Machine-learning estimates, not calculations

[ML-estimated r2SCAN] fcc Al, N(Al) diffusing via V(Al): energy barrier for diffusion (excluding formation) = 1.43 eV
[ML-estimated r2SCAN] GaP (F-43m), interstitial palladium diffusion, zinc-blende, charge 0: rate-limiting migration barrier = 0.45 eV
[estimated DFT-r2SCAN] GaAs (F-43m), vanadium migration by the interstitial mechanism, zinc-blende, charge +3: migration barrier = 1.31 eV
[ML-predicted r2SCAN] BAs (F-43m), mobile interstitial Si [+2], zinc-blende: rate-limiting migration barrier = 1.59 eV
[ML-HSE06] ZrSiO4, Ga_O–V_O pair with charge -1, zircon-type: migration enthalpy = 3.61 eV
[ML-estimated r2SCAN] bixbyite Y2O3, S atom at an interstitial site [0]: rate-limiting migration barrier = 1.21 eV
[estimated r2SCAN] bulk 2H-WSe2, Ru in interstitial configuration in the +1 charge state: kinetic barrier to long-range diffusion = 1.26 eV
[ML-r2SCAN] AlAs (F-43m), N_As with a neighbouring V_As, q = -1, zinc-blende: energy barrier for diffusion (excluding formation) = 2.61 eV
[ML-estimated HSE] rhombohedral YOF (yttrium oxyfluoride) (R-3m), interstitial vanadium diffusion, rhombohedral, 2+ charge state: migration barrier = 2.09 eV
[estimated r2SCAN] Si2N2O, +1 state of W(i), orthorhombic: migration barrier = 0.82 eV
[ML-predicted r2SCAN] rutile GeO2, interstitial C carrying total charge 0: activation energy for migration = 1.69 eV
[estimated HSE06] BeO, interstitial Br atom carrying total charge -1, wurtzite: migration barrier = 1.78 eV